1. amorphous Au86B14 oxynitride with 50% N: ML-r2SCAN+rVV10 (remark: a learned potential made the glass) density 8.90 g/cm3
2. amorphous Al74Ge22B4 oxynitride with 26% N: ML-r2SCAN+rVV10 (remark: a learned potential made the glass) density 3.55 g/cm3
3. a-GeAsSe (atomic ratio Ge:As:Se = 28:4:68): ML-r2SCAN+rVV10 (remark: a learned potential made the glass) density 4.13 g/cm3
4. a-WBN (atomic ratio W:B:N = 19:15:66): ML-r²SCAN (remark: a learned potential made the glass) density 6.93 g/cm3
5. amorphous Fe72P14Si14 oxide: ML-r2SCAN+rVV10 (remark: a learned potential made the glass) density 4.04 g/cm3
6. amorphous Si84Co11Zr5 oxide: ML-r2SCAN+rVV10 (remark: a learned potential made the glass) density 2.52 g/cm3
7. a-Zn–In–W–Sn–O (15.7 at.% Zn, 14.9 at.% In, 5.5 at.% W, 3.1 at.% Sn and 60.8 at.% O): ML-r2SCAN+rVV10 (remark: a learned potential made the glass) density 6.59 g/cm3
8. amorphous Nb78Zn12Al10 oxide: ML-r2SCAN+rVV10 (remark: a learned potential made the glass) density 4.29 g/cm3
9. a-GeSbSeS (atomic ratio Ge:Sb:Se:S = 28:28:32:12): ML-r2SCAN+rVV10 (remark: a learned potential made the glass) density 4.91 g/cm3
10. a-GeAsP (atomic ratio Ge:As:P = 19:17:64): ML-r2SCAN+rVV10 (remark: a learned potential made the glass) density 3.46 g/cm3
11. a-Lu–Hf–O (23.9 at.% Lu, 13.4 at.% Hf and 62.7 at.% O): ML-r2SCAN+rVV10 (remark: a learned potential made the glass) density 9.35 g/cm3
12. amorphous Ge10Sb7Se83: ML-r2SCAN+rVV10 (remark: a learned potential made the glass) density 4.38 g/cm3
13. a-AgGaTe (atomic ratio Ag:Ga:Te = 35:16:49): ML-r2SCAN+rVV10 (remark: a learned potential made the glass) density 6.59 g/cm3
14. amorphous In74Si15Al11 oxide: ML-r2SCAN+rVV10 (remark: a learned potential made the glass) density 5.88 g/cm3
15. a-B–Si–O–N (37.1 at.% B, 7.1 at.% Si, 27.9 at.% O and 27.9 at.% N): ML-r2SCAN+rVV10 (remark: a learned potential made the glass) density 2.13 g/cm3
16. a-Al–Hf–Si–O (16.2 at.% Al, 11.9 at.% Hf, 7.9 at.% Si and 64 at.% O): ML-r2SCAN+rVV10 (remark: a learned potential made the glass) density 5.30 g/cm3
17. a-Zn–Ga–Sn–O (30.4 at.% Zn, 11.3 at.% Ga, 3.6 at.% Sn and 54.6 at.% O): ML-r2SCAN+rVV10 (remark: a learned potential made the glass) density 5.58 g/cm3
18. a-Te–Hf–Ta–O (15.5 at.% Te, 10 at.% Hf, 6.8 at.% Ta and 67.8 at.% O): ML-r2SCAN+rVV10 (remark: a learned potential made the glass) density 6.82 g/cm3
19. a-Ga–Mg–O (39 at.% Ga, 1.2 at.% Mg and 59.8 at.% O): ML-r2SCAN+rVV10 (remark: a learned potential made the glass) density 5.19 g/cm3
20. a-Lu–Si–Al–O (16 at.% Lu, 13.4 at.% Si, 7.8 at.% Al and 62.7 at.% O): ML-r2SCAN+rVV10 (remark: a learned potential made the glass) density 5.58 g/cm3
21. a-Ge–Sc–La–O (23.3 at.% Ge, 7.1 at.% Sc, 4.9 at.% La and 64.7 at.% O): ML-r2SCAN+rVV10 (remark: a learned potential made the glass) density 4.57 g/cm3
22. amorphous Ti48Sn36Ga16 oxide: ML-r2SCAN+rVV10 (remark: a learned potential made the glass) density 5.17 g/cm3
23. a-B–Al–O (35.2 at.% B, 4.8 at.% Al and 60 at.% O): ML-r2SCAN+rVV10 (remark: a learned potential made the glass) density 2.05 g/cm3
24. a-Si–Ba–Al–Mg–O (19.4 at.% Si, 8.1 at.% Ba, 6.2 at.% Al, 5 at.% Mg and 61.2 at.% O): ML-r2SCAN+rVV10 (remark: a learned potential made the glass) density 3.34 g/cm3